C8H7IO (Cc) by ML-r²SCAN+rVV10 → electron effective mass 5 electron masses
Al (No. 223), dilute Ge solute by ML-r2SCAN → heat of solution from its element 0.6 eV
Li2O (No. 225), substitutional Na on the Li site by ML-r²SCAN with HSE06 band edges (remark: further charges may be stable) → transition level above valence band (+1/0) 0.8 eV
Ta4Al3P6 (P63/mmc), neutral P vacancy, P-rich by ML-r2SCAN → formation energy 2.6 eV
TiVSiMo7Ir (C2), (101) surface by ML-r2SCAN → work function 4.2 eV
BaLu6Ge7O24 (102) (No. 11) by ML-r2SCAN → ionization energy 6.2 eV
LiTi2V3Sn2 (081) (No. 65) by ML-RPBE → adsorption energy of N by RPBE -2.4 eV
LiCl (100)/LiZnN (100) by ML-r²SCAN+rVV10 with HSE06 band edges → valence offset (film less substrate) -3.6 eV
P213 CoSi(110) on Pnna GeAsSe(001) by ML-r²SCAN+rVV10 (remark: this method failed a lab check) → work of separation 0.6 J/m²
Tm2Al2Ge2C (No. 139) by ML-HSE06 (remark: 4f levels left out) → estimated band gap 0.0 eV
BiInS3 (No. 62) by ML-r²SCANh → electronic permittivity 8
Ag–Se glass (12 at.% Ag and 88 at.% Se) by ML-r2SCAN (remark: a learned potential made the glass) → static dielectric constant 15
Fe (110)/YOF (0001) (rhombohedral oxyfluoride structure) stack by ML-r²SCAN+rVV10 with HSE06 band edges → electron barrier 2.7 eV
Ti0.71Mg0.29Ox glass by ML-r²SCAN with HSE06's shift (remark: a learned potential made the glass; this method failed a lab check) → estimated Tauc gap 4.2 eV
ScSeBr (401) (No. 12) by ML-r²SCAN+D4 → surface energy 0.2 J/m²
LaAgRh5 (No. 123) by ML-r2SCAN → phonon-limited resistivity at 300 K 36 μΩ cm